Approximate values from a learned model (not calculations)

ML-HSE06 run on Gd2MgGeO6 (space group P21/c) finished: ε(0) = 17.8
ML-r2SCAN+rVV10 run on monolayer phosphorene on TaSe2 finished: unrelaxed work of separation W_sep = 0.30 J/m²
ML-HSE06 run on Ca4P6N12Se (space group I-43m, No. 217) finished: electronic contribution to the dielectric constant = 3.78
ML-r²SCAN run on Ba3GeO5 (space group I4/mcm, No. 140), neutral Ge-site vacancy, at the Ge-rich extreme finished: energy of formation = 9.20 eV
ML-r²SCAN run on Ba2Sc3Si2Ag24Rh (space group P6_3mc, No. 186) finished: Drude plasma energy ħΩ_p = 2.76 eV
ML-PBEsol with spin–orbit coupling run on Zn5Co18Ag10B6 (space group P31m) finished: room-temperature resistivity = 26.2 μΩ cm
ML-r²SCAN run on TiPt8/6H-SiC(0001) Schottky junction finished: γ_int = 0.03 J/m²
ML-r²SCAN run on GeAs2O7 (space group R-3c), (01-12) surface finished: E_vac − E_VBM = 9.07 eV
an ML model of a learned potential run on amorphous GeSbTe (atomic ratio Ge:Sb:Te = 13:27:60) finished: mass per unit volume = 5.86 g/cc
ML-r²SCAN run on Dy2Tc4O11 (space group C2/c) finished: effective mass (holes) = 6.3 m_0
ML-r²SCAN run on UTc2Cu (space group C2/m, No. 12) finished: Drude plasma energy ħΩ_p = 3.02 eV
ML-HSE06 run on Ge8ReO4(PO4)(SO4)6 (space group P-4) finished: estimated bandgap = 2.35 eV
ML-r²SCAN run on Ca2IOF2 (space group P4/nmm, No. 129) finished: bulk modulus K = 41.9 GPa
ML-r²SCAN run on Zr3Ti21Al16Rh8N8 (space group Fd-3m) finished: bulk modulus K = 181 GPa
ML-r²SCAN run on ScTaPt4 (space group C2/m), (001) surface finished: WF = 4.81 eV
ML-r2SCAN+rVV10 run on interface between Cu3Au(111) and anti-anatase-type Mo2N(100) (remark: this method failed a lab check) finished: interfacial cleavage energy = 2.90 J/m²